A fitted model's guesses for known or invented materials:

Calculations on magnesium incorporated on the gallium sublattice in HgGa4As4Se [R3m] with ML-DFT-HSE06 (remark: further charges may be stable) yield a transition level above valence band (0/-1) of 0.00 eV. Calculations on amorphous Ge36As7Se57 (at.%) with ML-r2SCAN+D3 (remark: a learned potential made the glass) yield a formation energy of -0.14 eV/atom. Calculations on a neutral Rh vacancy in In3RhO6 [R-3] (Rh-rich) with ML-DFT-r2SCAN yield a formation energy of 4.11 eV. Calculations on the SnO(001)/In(101) interface with ML-r2SCAN+rVV10 with HSE06 band edges yield an electron barrier of -0.36 eV. Calculations on ZrTa2Ga2SnRh3 [C2/c] (at a temperature of 300 K) with ML-DFT-r2SCAN yield an isotopically pure lattice thermal conductivity of 8.3 W/(m K). Calculations on Sb on Ge's site in Ru2Ge3 [Pbcn] with ML-DFT-HSE06 (remark: further charges may be stable) yield a transition level above valence band (+1/0) of 0.85 eV. With ML-r2SCAN+U+rVV10, we obtain for CuFeO(OH)F2 [P1] a shear modulus of 45.2 GPa. Calculations on Co7Pt [Fm-3m] with ML-DFT-r2SCAN yield a plasma frequency of 6.27 eV.